These calculated values have been blurred a little, so none is exact

According to approximate HSE06, a complex of In on the Ga site and a Ga vacancy in monoclinic Ga2O3 (remark: In_Ga–v_Ga(-3) may not be converged; In_Ga–v_Ga can rearrange into a lower defect; v_Ga can rearrange into a lower defect) has a binding energy associated with In_Ga(0) + v_Ga(-3) → In_Ga–v_Ga(-3) of -0.24 eV. According to approximate HSE06, Hf on Al's site next to Si on Al's site in 2H-AlN has a pair binding energy (Hf_Al(-1) + Si_Al(+1) + e⁻ → Hf_Al–Si_Al(-1)) of 1.59 eV.